Q: What does ML-r²SCAN give for H5 Ni1 Rb3 (No. 18)?
A: The hole effective mass m_h* is 23.4 m0.

Task: estimate the ML-r²SCAN result for ordered Ba2Te2.5Se2.5Ru (No. 2).
Answer: hole effective mass m_h* 1.96 m0

Task: estimate the ML-r²SCAN result for KV2SbO8 (C2/m).
Answer: hole effective mass m_h* 3.09 m0

Q: What does ML-r²SCAN give for Mo1 Na1 O6 Sb1 (No. 163)?
A: The hole effective mass m_h* is 5.4 m0.

Task: estimate the ML-r2SCAN+rVV10 result for Br1 Cs1 F8 Si1 Tl4 (No. 146).
Answer: hole effective mass m_h* 3.12 m0

Q: What does ML-r2SCAN+rVV10 give for Cs4CdSb2 (R-3m)?
A: The hole effective mass m_h* is 1.64 m0.

Task: estimate the ML-r²SCAN result for strontium yttrium niobate (Sr2YNbO6) (No. 4).
Answer: hole effective mass m_h* 5.8 m0

Task: estimate the ML-r2SCAN+rVV10 result for H8 La2 N4 S14 Si12 (No. 15).
Answer: hole effective mass m_h* 5.3 m0

Q: What does ML-r2SCAN+U give for Bi1 Co1 Ga1 Hf2 O8 (No. 194)?
A: The hole effective mass m_h* is 5.4 m0.

Q: What does ML-r²SCAN give for C4H12N6O3 (No. 2)?
A: The hole effective mass m_h* is 9.0 m0.

Q: What does ML-r2SCAN+U give for Cu4 O6 Po1 Zn1 (No. 5)?
A: The hole effective mass m_h* is 3.7 m0.

Task: estimate the ML-r²SCAN result for C8H9F8N4NiSb (P4/nmm).
Answer: hole effective mass m_h* 4.4 m0

Task: estimate the ML-r²SCAN result for Ac1 O7 Si1 Y1 Zr1 (No. 227).
Answer: hole effective mass m_h* 1.65 m0

Task: estimate the ML-r2SCAN+U result for Cr1 F7 V1 (No. 74).
Answer: hole effective mass m_h* 11.4 m0

Task: estimate the ML-r2SCAN+rVV10 result for Bi2 Fr3 Gd1 O6 (No. 164).
Answer: hole effective mass m_h* 2.09 m0

Task: estimate the ML-r²SCAN result for As2 In1 K1 O7 (No. 2).
Answer: hole effective mass m_h* 8.2 m0

Task: estimate the ML-r²SCAN result for Al2 Cu1 H1 O4 (No. 14).
Answer: hole effective mass m_h* 5.1 m0

Task: estimate the ML-r2SCAN+rVV10 result for H2 Pd1 Se8 (No. 61).
Answer: hole effective mass m_h* 1.57 m0

Q: What does ML-r²SCAN give for Ag1 Dy1 O1 Se1 (No. 14)?
A: The hole effective mass m_h* is 0.81 m0.

Q: What does ML-r2SCAN+rVV10 give for ordered Li0.75Rb0.25Cl (No. 65)?
A: The hole effective mass m_h* is 1.94 m0.

Q: What does ML-r2SCAN+rVV10, without spin-orbit coupling, averaged at 300 K, over all directions give for Au1 I2 Rb3 (No. 164)?
A: The average hole effective mass is 3.3 m0.

Q: What does ML-r2SCAN+rVV10 give for F4 O6 S3 Se1 (No. 44)?
A: The hole effective mass m_h* is 6.9 m0.

Task: estimate the ML-r2SCAN+rVV10 result for C14H15FN4O4 (No. 2).
Answer: hole effective mass m_h* 11.5 m0

Q: What does ML-r2SCAN+rVV10 give for Rb3 S1 Se2 (No. 189)?
A: The hole effective mass m_h* is 2.63 m0.